| Formula | Symmetry | System | Functional | Remark | Result |
|---|---|---|---|---|---|
| VPt₃/O-terminated diamond(100) Schottky junction | - | - | ML-r2SCAN | - | interface energy per unit area -1.6 J/m2 |
| Sc2(CN2)3 | R-3c | (10-11) surface | ML-r2SCAN+rVV10 | - | IP 6.5 eV |
| amorphous Ge–S (14 at.% Ge and 86 at.% S) | - | - | ML-r2SCAN with HSE06's shift | a learned potential made the glass; this method failed a lab check | predicted band gap energy by the Tauc method 2.4 eV |
| orthorhombic BaZr(BO₃)₂ | #19 | - | an ML model of an optimally tuned hybrid with spin-orbit coupling | - | predicted band gap E_g 7.6 eV |
| monolayer BiOBr on Re(0001) | - | - | ML-r2SCAN+rVV10 with HSE06 band edges | this method failed a lab check | n-type Schottky barrier height -0.5 eV |
| rhombohedral LiCuSn₂C₂Se | #160 | - | ML-HSE06 | - | predicted band gap E_g 0.3 eV |
| monoclinic zinc platinum fluoride (ZnPtF₅) | #15 | - | ML-HSE06 | - | high-frequency dielectric constant 3.0 |
| Y₂GeO₅(101̄)/BaTe₂(112) heterojunction | - | - | ML-r2SCAN+rVV10 with HSE06 band edges | - | valence band offset E_v(Y₂GeO₅) − E_v(BaTe₂) -3.7 eV |
| monoclinic K₄NaMgI₅Br₂ | #12 | - | ML-r2SCAN+rVV10 | - | hole effective mass 2.8 m_0 |
| Ba₂PbO₄(001)/cubic LaAlO₃(110) heterojunction | - | - | ML-r2SCAN+rVV10 with HSE06 band edges | - | valence band offset E_v(Ba₂PbO₄) − E_v(LaAlO₃) 0.6 eV |
| monoclinic Ba₁₃HoSi₆B₃O₃₁ | #12 | - | ML-r2SCAN | without LO-TO splitting | ω_max(Γ) 1173 cm^-1 |
| (131) orthorhombic intermetallic Mn₂Pd surface | #65 | - | ML-r2SCAN | - | work function 4.4 eV |
| P63/mmc C(0001) on Amm2 BaTiO3(100) | - | - | ML-r2SCAN+rVV10 with HSE06 band edges | this method failed a lab check | n-type Schottky barrier height 1.2 eV |
| GaAs0.5Sb0.5/In0.25Al0.75As0.6875Sb0.3125 on GaSb(110) | - | - | ML-HSE06 with spin–orbit coupling | this method failed a lab check | conduction band offset E_c(In₀.₂₅Al₀.₇₅As₀.₆₈₇₅Sb₀.₃₁₂₅) − E_c(GaAs₀.₅Sb₀.₅) 0.6 eV |
| amorphous Mo64Hf29Al7 oxide | - | - | ML-r2SCAN+rVV10 | a learned potential made the glass | Young's modulus E 57 GPa |
| orthorhombic Ba₆Ga₃Si₅As₅ | #39 | As vacancy | ML-r2SCAN+rVV10 with HSE06 band edges | further charges may be stable | trap level E_t − E_v (+1/0) 0.9 eV |
| tetragonal nickel gold silicide (Ni₄Au₂Si₇) | #115 | (112) surface plane | ML-RPBE | - | adsorption energy of atomic sulfur at the GGA-RPBE level -1.0 eV |
| I4/mmm In(101) on Fm-3m SrCl2(111) | - | - | ML-r2SCAN+rVV10 with HSE06 band edges | this method failed a lab check | n-type Schottky barrier height 2.5 eV |
| Ag₂GeS₃(110)/MgO(100) heterojunction | - | - | ML-r2SCAN+rVV10 with HSE06 band edges | - | valence band offset E_v(Ag₂GeS₃) − E_v(MgO) 1.2 eV |
| RhTe₂–1L WSSe (S side down) interface | - | - | ML-r2SCAN+rVV10 | - | unrelaxed work of separation W_sep 0.3 J/m2 |
| cubic intermetallic ScMgPtZn | #216 | - | ML-r2SCAN | - | bulk modulus 107 GPa |
| R-3m Bi2GeTe4(0001) on P-4m2 InGaP2(100) [zincblende (110)] | - | - | ML-r2SCAN+rVV10 | this method failed a lab check | work of separation 0.3 J/m2 |
| amorphous As6Te94 | - | - | ML-r2SCAN+rVV10 | a learned potential made the glass | Young's modulus E 19 GPa |
| amorphous Al68Sc25As7 oxide | - | - | an ML model of a learned potential | - | density 3.3 g/cm3 |